Machine-learning estimates, not calculations

The Au interstitial in the -1 charge state in SiC (3C) was studied in ML-estimated HSE06, where its activation energy for migration equals 1.95 eV.

Within ML-HSE06, C on O's site next to Na on Hf's site in polar orthorhombic HfO2 [Pca21] is found to have a binding energy in the neutral charge state of 7.64 eV.